Estimated by a model fitted to DFT

crystal; functional; remark; W_sep [J/m2]
fcc Cu(110) with a cubic PtAl(110) overlayer; ML-r2SCAN+rVV10; -; 3.37
4H-CdBr2(0001) with a monoclinic MnPS3(001) overlayer; ML-r2SCAN+rVV10; -; 0.19
F-43m AgI(110) on F-43m BAs(100); ML-r2SCAN+rVV10; -; 0.37
cubic YPt3(100) with an orthorhombic TiGe2(111) overlayer; ML-r2SCAN+rVV10; -; 3.72
cubic Pd3Sn(110) with a tetragonal Sn(101) overlayer; ML-r2SCAN+rVV10; -; 2.95
Im-3m Fe(110) on P63/mmc Ti(0001); ML-r2SCAN+rVV10; -; 5.34
orthorhombic CaAg(001) with a tetragonal Sn(110) overlayer; ML-r2SCAN+rVV10; -; 1.71
P63/mmc NiSb(10-11) on F-43m ZnS(110); ML-r2SCAN+rVV10; this method failed a lab check: work of separation; 0.95
trigonal Co2AlSi2(11-20) with a tetragonal MnGa(001) overlayer; ML-r2SCAN+rVV10; -; 3.49
orthorhombic ZrSi(010) with a hexagonal Mg(10-10) overlayer; ML-r2SCAN+rVV10; -; 1.94
Im-3m Nb(100) on Cmcm Pd3S(111); ML-r2SCAN+rVV10; -; 4.82
R-3m PdCoO2(0001) on Fd-3m ZrW2(100); ML-r2SCAN+rVV10; -; 5.63
monoclinic MoTe2(001) with an orthorhombic Fe3Al2Si4(010) overlayer; ML-r2SCAN+rVV10; -; 0.94
C-type Lu2Si2O7(110) with a cubic ThO2(111) overlayer; ML-r2SCAN+rVV10; -; 1.33
Pm-3m ScRh3(100) on P21/c Ca3WO6(10-1); ML-r2SCAN+rVV10; this method failed a lab check: work of separation; 1.8
Mn5Si3-type Y5Si3(0001) with a CrSi2-type NbGe2(0001) overlayer; ML-r2SCAN+rVV10; -; 2.68
β-Li3Sb(110) with a hexagonal MoP(10-10) overlayer; ML-r2SCAN+rVV10; this method failed a lab check: work of separation; 1.45
RuAl(110) on LaScO3(100) (orthorhombic perovskite structure); ML-r2SCAN+rVV10; this method failed a lab check: a work of adhesion's change between two substrates; 1.6
chalcopyrite CuInTe2(001) with a face-centered cubic Au(100) overlayer; ML-r2SCAN+rVV10; this method failed a lab check: work of separation; 1.43
orthorhombic Ag3AsS4(010) with a monoclinic HfO2(10-1) overlayer; ML-r2SCAN+rVV10; -; 0.62
P6/mmm NbB2(10-11) on P-31m Li2ZrF6(10-10); ML-r2SCAN+rVV10; this method failed a lab check: work of separation; 0.33
cubic Fe(110) with a rhombohedral Ni3C(01-12) overlayer; ML-r2SCAN+rVV10; -; 4.22
anti-ThCr2Si2-type La2BiO2(101) with an antifluorite Rh2P(110) overlayer; ML-r2SCAN+rVV10; -; 1.82
P63/mmc Zn(0001) on Pm-3m TbHg(111); ML-r2SCAN+rVV10; -; 1.87
cubic LaZn(100) with a cubic V3Ge(110) overlayer; ML-r2SCAN+rVV10; -; 3.52
anti-K2NiF4-type Ca4Bi2O(001) with a cubic Co2MnSi(111) overlayer; ML-r2SCAN+rVV10; this method failed a lab check: work of separation; 1.63
CuAu-I-type MnPt(110) with a hexagonal PtSb(10-11) overlayer; ML-r2SCAN+rVV10; -; 2.81
trigonal MgBr2(0001) with a tetragonal Bi2O2Se(101) overlayer; ML-r2SCAN+rVV10; -; 0.25
interface between Au(111) and VB(111); ML-r2SCAN+rVV10; this method has passed no lab check, and failed one on pairs that react; 3.01
cubic Rb2SnCl6(110) with a rhombohedral InSe(0001) overlayer; ML-r2SCAN+rVV10; -; 0.16
tetragonal CuBSe2(101) with a TiSi2(111) (Fddd) overlayer; ML-r2SCAN+rVV10; this method failed a lab check: work of separation; 1.6
P42/mnm IrO2(100) on Immm V3B4(001); ML-r2SCAN+rVV10; -; 5.3